Surrogate-model predictions

estimated r²SCAN+rVV10 run on cubic ZrRh₃(110)/orthorhombic Ca₂SnO₄(101) (remark: this method failed a lab check: work of separation) finished: work of separation = 2.1 J/m²
estimated r²SCAN+rVV10 run on P63/mmc MoS2(0001) on P-3m1 MgBr2(0001) finished: work of separation = 0.2 J/m²
estimated r²SCAN+rVV10 run on A15 Cr₃Si(110)/hexagonal NdGa₂(101̄2) finished: work of separation = 3.7 J/m²
estimated r²SCAN+rVV10 run on cubic ZrIr₃(110)/hexagonal MoN(112̄0) finished: work of separation = 4.6 J/m²
estimated r²SCAN+rVV10 run on hexagonal Ti₂InN(0001)/β-Ba₂TiO₄(001) (remark: this method failed a lab check: work of separation) finished: work of separation = 1.4 J/m²
estimated r²SCAN+rVV10 run on β-Mo₂N(001)/cubic RbAu(110) (remark: this method failed a lab check: work of separation) finished: work of separation = 1.2 J/m²
estimated r²SCAN+rVV10 run on hexagonal Re(0001)/orthorhombic Si₂N₂O(100) (remark: this method failed a lab check: work of separation) finished: work of separation = 3 J/m²
estimated r²SCAN+rVV10 run on interface between La(001) and ZnO(101̄0) (wurtzite structure) (remark: this method failed a lab check: a work of adhesion's change between two substrates) finished: work of separation = 1.9 J/m²
estimated r²SCAN+rVV10 run on cubic InSb(100)/trigonal MgBr₂(0001) finished: work of separation = 0.2 J/m²
estimated r²SCAN+rVV10 run on tetragonal LaCuOSe(102)/cubic Ba₂MgWO₆(100) finished: work of separation = 1.3 J/m²
estimated r²SCAN+rVV10 run on hexagonal Mg(101̄0)/rhombohedral AgScO₂(011̄2) (remark: this method failed a lab check: work of separation) finished: work of separation = 1.4 J/m²
estimated r²SCAN+rVV10 run on hexagonal MoSe₂(0001)/rhombohedral RbTbS₂(101̄4) finished: work of separation = 0.3 J/m²
estimated r²SCAN+rVV10 run on 1T-PdTe₂(0001)/fluorite-type HgF₂(111) (remark: this method failed a lab check: work of separation) finished: work of separation = 0.8 J/m²
estimated r²SCAN+rVV10 run on fcc Th(111)/orthorhombic BaPd(111) finished: work of separation = 1.8 J/m²
estimated r²SCAN+rVV10 run on cubic Ca₃BiN(110)/cubic AgBr(100) finished: work of separation = 1.3 J/m²
estimated r²SCAN+rVV10 run on Pnma IrGe(011) on R-3m Sb2Te2Se(0001) (remark: this method failed a lab check: work of separation) finished: work of separation = 0.6 J/m²
estimated r²SCAN+rVV10 run on Im-3m Cs(110) on R-3m PtCoO2(01-12) finished: work of separation = 1.1 J/m²
estimated r²SCAN+rVV10 run on Li(110) on YTaO4(−111) (M′-fergusonite structure) (remark: this method failed a lab check: a work of adhesion's change between two substrates) finished: work of separation = 1.2 J/m²
estimated r²SCAN+rVV10 run on Fm-3m Co2FeAl(110) on Cc Cu2SnS3(010) (remark: this method failed a lab check: work of separation) finished: work of separation = 2.1 J/m²
estimated r²SCAN+rVV10 run on Cmcm YGe3(021) on Fm-3m Ca(110) finished: work of separation = 2 J/m²
estimated r²SCAN+rVV10 run on cubic Mo₃Ge(110)/tetragonal TaAs(001) finished: work of separation = 5 J/m²
estimated r²SCAN+rVV10 run on I-42d CuGaS2(103) on Imm2 SrSi6N8(010) finished: work of separation = 1.2 J/m²
estimated r²SCAN+rVV10 run on body-centered tetragonal In(001)/orthorhombic Si₂CN₄(100) (remark: this method failed a lab check: work of separation) finished: work of separation = 1 J/m²
estimated r²SCAN+rVV10 run on B₂₇-TiB(101)/rhombohedral KErTe₂(0001) (remark: this method failed a lab check: work of separation) finished: work of separation = 1 J/m²